Estimates for ideal, clean interfaces

R-3m Ti8C5(01-12) on I4/mmm K2MgH4(001) was studied in surrogate r2SCAN+rVV10 (remark: this method failed a lab check: work of separation), where its interfacial work of separation equals 0.6 J m⁻². the D03 Fe₃Si(111)/hexagonal Ni₃N(0001) interface was studied in surrogate r2SCAN+rVV10, where its interfacial work of separation equals 4.64 J m⁻². Within surrogate r2SCAN+rVV10, the hexagonal Ti(101̄0)/hexagonal Zr₅Al₃C(101̄0) interface is found to have an interfacial work of separation of 3.81 J m⁻². Within surrogate r2SCAN+rVV10, Sc-ended aluminium diboride-type ScB₂(112̄1) covered by RuAl(110) (remark: this method has passed no lab check, and failed one on pairs that react) is found to have an interfacial work of separation of 2.79 J m⁻². Within surrogate r2SCAN+rVV10, P21/c MoO2(10-1) on P63/mmc Ta2GaC(0001) is found to have an interfacial work of separation of 4.09 J m⁻². Within surrogate r2SCAN+rVV10, the hexagonal Ru₇B₃(101̄0)/orthorhombic ScAlO₃(100) interface (remark: this method failed a lab check: work of separation) is found to have an interfacial work of separation of 1.98 J m⁻². Cmcm NiB(010) on P4/mmm FePt(001) was studied in surrogate r2SCAN+rVV10, where its interfacial work of separation equals 4.61 J m⁻². R-3m RbNdS2(10-11) on F-43m SiGe(110) was studied in surrogate r2SCAN+rVV10, where its interfacial work of separation equals 0.77 J m⁻². Within surrogate r2SCAN+rVV10, ζ-Fe2N-type V₂C(111) covered by Al(001) (remark: this method has passed no lab check, and failed one on pairs that react) is found to have an interfacial work of separation of 3.37 J m⁻². P63/mmc MnSb(10-10) on P6222 NbSi2(10-10) was studied in surrogate r2SCAN+rVV10, where its interfacial work of separation equals 2.1 J m⁻². Within surrogate r2SCAN+rVV10, the orthorhombic IrSi(101)/cubic ZrC(100) interface is found to have an interfacial work of separation of 3.02 J m⁻². the cubic PtP₂(110)/tetragonal CuAlSe₂(110) interface was studied in surrogate r2SCAN+rVV10, where its interfacial work of separation equals 1.53 J m⁻².